Estimated by a model fitted to DFT

estimated r²SCAN+rVV10 run on Pnma Ru2Si(001) grown on Pcca BiGaO3(100) (remark: this method failed a lab check: work of separation) finished: work of separation W_sep = 1.77 J/m^2
estimated r²SCAN+rVV10 run on F-43m TbNiSb(110) on R3c BiAlO3(11-20) finished: work of separation W_sep = 2.21 J/m^2
estimated r²SCAN+rVV10 run on P63/mmc Zn(0001) on P63/mmc Pm(0001) finished: work of separation W_sep = 2.23 J/m^2
estimated r²SCAN+rVV10 run on C2/m TaSb2(10-1) grown on Pbcn AlTaO4(010) (remark: this method failed a lab check: work of separation) finished: work of separation W_sep = 0.36 J/m^2
estimated r²SCAN+rVV10 run on P63mc CdBr2(0001) grown on I4/mmm Li2CN2(101) finished: work of separation W_sep = 0.27 J/m^2
estimated r²SCAN+rVV10 run on Fm-3m Ir(111) grown on P3221 SiO2(10-11) (remark: this method failed a lab check: work of separation) finished: work of separation W_sep = 2.34 J/m^2
estimated r²SCAN+rVV10 run on Fm-3m Ca(100) grown on Fd-3m Si(111) (remark: this method failed a lab check: work of separation) finished: work of separation W_sep = 2.65 J/m^2
estimated r²SCAN+rVV10 run on P-31m Ta2N(10-10) on R-3m LiPb(01-12) finished: work of separation W_sep = 2.15 J/m^2
estimated r²SCAN+rVV10 run on I4/mmm TaNi2(001) grown on Pnma NdScO3(100) (remark: this method failed a lab check: work of separation) finished: work of separation W_sep = 2.01 J/m^2
estimated r²SCAN+rVV10 run on Imm2 Cu2SnTe3(101) grown on P63/mmc Pt2Si3(0001) finished: work of separation W_sep = 1.5 J/m^2
estimated r²SCAN+rVV10 run on Pnma Co2Si(001) grown on Pnnm PtGe2(010) finished: work of separation W_sep = 2.77 J/m^2
estimated r²SCAN+rVV10 run on Pm-3m ScPt3(100) grown on P4/nmm LaSF(001) (remark: this method failed a lab check: work of separation) finished: work of separation W_sep = 1.89 J/m^2
estimated r²SCAN+rVV10 run on Fm-3m TiN(100) grown on P63mc CuI(10-10) (remark: this method failed a lab check: work of separation) finished: work of separation W_sep = 0.58 J/m^2
estimated r²SCAN+rVV10 run on P63/mmc Tc(10-10) grown on P63/mmc Er(10-11) finished: work of separation W_sep = 3.79 J/m^2
estimated r²SCAN+rVV10 run on P63/mmc V2AlC(0001) on P21/c MoO2(10-1) finished: work of separation W_sep = 4.66 J/m^2
estimated r²SCAN+rVV10 run on P63/mmc Ti3SiC2(0001) grown on P63/mcm Y5Ge3(10-10) finished: work of separation W_sep = 3.16 J/m^2
estimated r²SCAN+rVV10 run on NbC(001) (rock salt structure)–Y(0001) interface (remark: this method has passed no lab check, and failed one on pairs that react) finished: work of separation W_sep = 2.86 J/m^2
estimated r²SCAN+rVV10 run on Pm-3m TiRu(100) on Fm-3m Xe(111) (remark: this method failed a lab check: work of separation) finished: work of separation W_sep = 0.38 J/m^2
estimated r²SCAN+rVV10 run on P-4m2 AlGaAs2(100) [zincblende (110)] on Pnma SrSnO3(001) finished: work of separation W_sep = 2.03 J/m^2
estimated r²SCAN+rVV10 run on I4/mcm Ir3Si(001) grown on P4/nmm ZrS(001) finished: work of separation W_sep = 3.57 J/m^2
estimated r²SCAN+rVV10 run on I41md TaAs(103) grown on Pm-3m HfRu(100) finished: work of separation W_sep = 3.61 J/m^2
estimated r²SCAN+rVV10 run on Zr-ended SrZrO3(010) (orthorhombic perovskite structure)–Sc(0001) interface (remark: this method failed a lab check: a work of adhesion's change between two substrates) finished: work of separation W_sep = 1.85 J/m^2
estimated r²SCAN+rVV10 run on P4/mmm PdHg(111) grown on P63/mmc InSe(0001) (remark: this method failed a lab check: work of separation) finished: work of separation W_sep = 0.75 J/m^2
estimated r²SCAN+rVV10 run on R-3m KPrS2(0001) grown on Fm-3m MgO(100) finished: work of separation W_sep = 0.22 J/m^2
estimated r²SCAN+rVV10 run on Pm-3m TbMg(110) on Pnma HfSi(001) finished: work of separation W_sep = 2.14 J/m^2
estimated r²SCAN+rVV10 run on Al(001) on LaScO3(010) (orthorhombic perovskite structure) (remark: this method failed a lab check: a work of adhesion's change between two substrates) finished: work of separation W_sep = 1.65 J/m^2
estimated r²SCAN+rVV10 run on P2/c YTaO4(001) grown on P-43m Cu3NbSe4(110) finished: work of separation W_sep = 0.8 J/m^2
estimated r²SCAN+rVV10 run on P63/m Ti3Se4(11-20) on Pnma Pt2Ge3(001) finished: work of separation W_sep = 0.97 J/m^2
estimated r²SCAN+rVV10 run on Pm-3m NbO(110) grown on Fm-3m Co2MnSn(110) finished: work of separation W_sep = 2.88 J/m^2
estimated r²SCAN+rVV10 run on Pm-3m HfRu(100) grown on P63/m LaBr3(11-20) (remark: this method failed a lab check: work of separation) finished: work of separation W_sep = 0.92 J/m^2
estimated r²SCAN+rVV10 run on P-3m1 Sb2Te(0001) grown on P63/mmc K3As(10-10) (remark: this method failed a lab check: work of separation) finished: work of separation W_sep = 0.39 J/m^2
estimated r²SCAN+rVV10 run on F-43m BAs(110) grown on P21/m TiS3(001) finished: work of separation W_sep = 1.12 J/m^2